Output of a DFT surrogate (not calculations).

ML-r2SCAN+rVV10 with HSE06 band edges run on rhombohedral RbDyS2(10-14)/cubic CdS(110) heterostructure (remark: 4f levels left out) finished: VBO (RbDyS2 relative to CdS) = 0.0 eV
ML-RPBE run on tetragonal PtPd15Si4 (P4/mmm), (115) face finished: ΔE_H (RPBE) = -0.5 eV
ML-r2SCAN+rVV10 run on monoclinic TiTeO5 (P2_1/c) finished: E_f = -2.0 eV atom⁻¹
ML-r2SCAN+U+rVV10 run on cubic disilver sulfate (Ag2SO4) (Fd-3m), (110) face finished: IP = 6.2 eV
an ML model of the study of a defect (r2SCAN, against HSE06's band edges) run on orthorhombic Ag2SiTe3 (Cmc2_1), point defect H_i (remark: further charges may be stable) finished: defect formation energy E_f (E_F at midgap, most favorable chemical potentials) = 1.2 eV
ML-r2SCAN+rVV10 run on melt-quenched amorphous TiSbSe (atomic ratio Ti:Sb:Se = 15:11:74) (remark: a learned potential made the glass) finished: Young's modulus E = 20 GPa
an ML model of the study of a defect (r2SCAN+rVV10, against HSE06's band edges) run on alpha-antimony sesquioxide, point defect Al_O (remark: further charges may be stable) finished: defect formation energy E_f (E_F at midgap, most favorable chemical potentials) = 4.7 eV
ML-DFT-r2SCAN run on melt-quenched amorphous Mg–Si–Sc–O (16.5 at.% Mg, 14.9 at.% Si, 8.9 at.% Sc and 59.7 at.% O) (remark: a learned potential made the glass) finished: formation energy E_f = -3.1 eV atom⁻¹